Surrogate-model predictions

| crystal | space group | system | method | migration barrier [eV] |
|---|---|---|---|---|
| monoclinic hafnia | No. 14 | Hf-vacancy-assisted migration of Hf-site Fe, 5- charge state | ML-DFT-r2SCAN | 2.65 |
| β-silicon nitride | No. 176 | diffusion of interstitial Zn, 1+ charge state | surrogate DFT-r2SCAN | 0.12 |
| zircon-type hafnium orthosilicate | No. 141 | diffusion of interstitial Cu, neutral charge state | ML-estimated DFT-r2SCAN | 0.17 |
| diamond-cubic carbon | No. 227 | diffusion of interstitial Mo, 1+ charge state | estimated DFT-r2SCAN | 2.8 |
| BeO | P63mc | P migration by the interstitial mechanism, wurtzite, charge -1 | surrogate DFT-HSE06 | 1.49 |
| monoclinic zirconium dioxide | No. 14 | diffusion of interstitial vanadium, 2+ charge state | ML-predicted DFT-HSE06 | 2.76 |
| CoSi2 | Fm-3m | Sn migration by the vacancy mechanism, fluorite-type, on Si's site, paired with a vacancy of Si | ML-predicted DFT-r2SCAN | 2.16 |
| SiC | P63mc | Mn migration by the interstitial mechanism, 4H, charge +1 | ML-predicted DFT-r2SCAN | 2.86 |